Calculated results with some random noise added

## diamond-cubic Ge [Fd-3m], Sb on Ge's site next to Sb on Ge's site
approximate HSE06 results
Eb (energy released on pairing) for Sb_Ge[+1] + Sb_Ge[+1] + 2 e⁻ ⇌ (Sb_Ge–Sb_Ge)[0]: 0.15 eV

## 4H-SiC [P6_3mc, hexagonal], pair made of interstitial oxygen and an aluminum dopant on a silicon site
approximate HSE06 results
Eb (energy released on pairing) for Al_Si[−1] + O_i[0] ⇌ (Al_Si–O_i)[−1]: 0.2 eV

## monoclinic HfO2 [P21/c], N on O's site next to Ta on Hf's site
approximate HSE06 results
remark: N_O–Ta_Hf(+6) has rearranged away from the named sites; N_O–Ta_Hf(+6) may not be converged; N_O(+5) may not be converged
Eb (energy released on pairing) for N_O[+5] + Ta_Hf[+1] ⇌ (N_O–Ta_Hf)[+6]: -1 eV

## low quartz (SiO2), pair made of a vacant silicon site and a sulfur dopant on an oxygen site
approximate HSE06 results
Eb (energy released on pairing) for EF at midgap: 6.87 eV